# Surrogate-model predictions for known or invented materials (not calculations)

crystal; space group; system; functional; remark; result
(210) cubic Zr₄HfMg surface; F4̄3m, No. 216; -; ML-r2SCAN meta-GGA; -; surface energy 1.72 J/m2
CoPt/Si(111) metal-semiconductor junction; -; -; ML-r2SCAN with HSE06 band edges; this method failed a lab check; electron barrier 0.65 eV
monoclinic Ag₁₂Co₂In₃TaBa₆Ge₁₀; Cm, No. 8; -; ML-r2SCAN meta-GGA; -; predicted band gap 0.00 eV
amorphous Ti0.6Al0.4O1.31N0.33 on monolayer WSe2; -; -; ML-r2SCAN with hybrid band edges; "a learned potential made the glass; this method failed a lab check"; electron barrier -0.02 eV
triclinic C₂H₁₄F₂Fe₂N₂O₁₀Se₂; P1̄, No. 2; -; ML-r2SCAN+U+rVV10; without LO-TO splitting; top optical phonon 3604 cm-1
(011) orthorhombic LuCeYPN₅ surface; Fmmm, No. 69; -; ML-r2SCAN meta-GGA; -; surface energy 1.64 J/m2
amorphous Si₀.₃₇Y₀.₃₄Ta₀.₂₉OxNy (N/(N+O) = 0.35); -; -; an ML model of a learned potential; -; density 5.49 g/cm³
CuPd(110)/Ta-terminated Ta₂B(001) interface; -; -; ML-r2SCAN+rVV10; this method failed a lab check; work of separation 4.78 J/m²
amorphous Ge25Te48S27; -; -; ML-r2SCAN+rVV10; a learned potential made the glass; density 4.54 g/cm³
monoclinic CuSrAsSe₃; P2₁/m, No. 11; Sr vacancy; ML-r2SCAN with HSE06 band edges; further charges may be stable; transition level above valence band (0/-1) 0.01 eV
tetragonal ZnNi₃Ca₂Si₄; P4̄m2, No. 115; -; ML-r2SCAN meta-GGA; -; plasma frequency 5.18 eV
hexagonal MgTbB₄; P6/mmm, No. 191; -; ML-DFT (PBEsol); -; phonon-limited resistivity at 300 K 12.2 μΩ cm